- Cu2ZnSnSe4(100) [I-4] deposited on WSe2(0001) [P6_3/mmc]: ML-r2SCAN+rVV10 with HSE06 band edges valence offset (film less substrate) -0.56 eV
- P-3m1 MgCl2(0001) on I-42d CuInS2(110): ML-r2SCAN+rVV10 with HSE06 band edges valence offset (film less substrate) -3.30 eV
- P3121 Te(10-10) on F-43m GaN(110): ML-r2SCAN+rVV10 with HSE06 band edges valence offset (film less substrate) 1.73 eV
- InGaSb2(100) [P-4m2] [zincblende (110)] deposited on Bi2Te3(0001) [R-3m]: ML-r2SCAN+rVV10 with HSE06 band edges valence offset (film less substrate) 0.94 eV
- Ca3PN(110) [Pm-3m] deposited on BeTe(110) [F-43m]: ML-r2SCAN+rVV10 with HSE06 band edges valence offset (film less substrate) 1.87 eV
- RuGa2(010) [Fddd] deposited on CuInSe2(101) [I-42d]: ML-r2SCAN+rVV10 with HSE06 band edges valence offset (film less substrate) 0.85 eV
- K2Te(111) [Fm-3m] deposited on Li2O(111) [Fm-3m]: ML-r2SCAN+rVV10 with HSE06 band edges valence offset (film less substrate) 1.07 eV
- KCl(100) [Fm-3m] deposited on CuScO2(10-10) [P6_3/mmc]: ML-r2SCAN+rVV10 with HSE06 band edges valence offset (film less substrate) -2.42 eV